Estimates, from a fitted model

Columns: ML-estimated thermal conductivity [W m⁻¹ K⁻¹]; ML-estimated formation enthalpy [eV/atom]; ML-estimated bulk modulus [GPa]; ML-estimated Debye temperature [K]
Ba1 Sb1 Yb1 is 0.97 -1.05 32 171
In2 O7 Sn2 is 4.38 -1.91 200 474
Zn0.89TeHg0.11 is 2.50 -0.54 49 209
Cu3NbS2.89Se1.11 is 2.94 -0.68 44 281
Hf1 Ru1 Sb1 is 10.4 -0.67 160 251